Estimates for ideal, clean interfaces

## Pm-3m Cu3Au(111) on I4/mmm Sr2TiO4(001)
ML-predicted r2SCAN+rVV10 results
remark: this method failed a lab check: work of separation
work per unit area to separate the interface into two free surfaces: 0.9 J/m2

## NbIr (100) on PtP2 (100)
ML-predicted r2SCAN+rVV10 results
remark: this method failed a lab check: work of separation
work per unit area to separate the interface into two free surfaces: 3.7 J/m2

## InTe (110) on Ga2S3 (010)
ML-predicted r2SCAN+rVV10 results
remark: this method failed a lab check: work of separation
work per unit area to separate the interface into two free surfaces: 0.5 J/m2

## KrF2 (101) on Sm2O2S (01-11)
ML-predicted r2SCAN+rVV10 results
work per unit area to separate the interface into two free surfaces: 2 J/m2

## Fm-3m Pd(111) on P63mc AlN(10-10)
ML-predicted r2SCAN+rVV10 results
remark: this method failed a lab check: work of separation
work per unit area to separate the interface into two free surfaces: 2.6 J/m2

## Im-3m Li(111) on P63/mmc MoSe2(0001)
ML-predicted r2SCAN+rVV10 results
remark: this method failed a lab check: work of separation
work per unit area to separate the interface into two free surfaces: 0.9 J/m2

## AlInAs2 (001) [zincblende (100)] on tetragonal ZrO2 (001)
ML-predicted r2SCAN+rVV10 results
work per unit area to separate the interface into two free surfaces: 0.5 J/m2

## TaIr3 (100) on Ta2O5 (110)
ML-predicted r2SCAN+rVV10 results
remark: this method failed a lab check: work of separation
work per unit area to separate the interface into two free surfaces: 2.2 J/m2

## P-31m Ta2N(0001) on P6/mmm SrPd5(10-10)
ML-predicted r2SCAN+rVV10 results
work per unit area to separate the interface into two free surfaces: 5.1 J/m2

## Al3Sc(111) on PbF2(110) (fluorite structure)
ML-predicted r2SCAN+rVV10 results
remark: this method failed a lab check: a work of adhesion's change between two substrates
reversible work per unit area to separate the interface into two free surfaces: 0.9 J/m2

## Pmc21 AlInN2(100) [wurtzite (11-20)] on F-43m ZnS(110)
ML-predicted r2SCAN+rVV10 results
work per unit area to separate the interface into two free surfaces: 0.6 J/m2

## NiAs (10-10) on Fe (100)
ML-predicted r2SCAN+rVV10 results
work per unit area to separate the interface into two free surfaces: 2.8 J/m2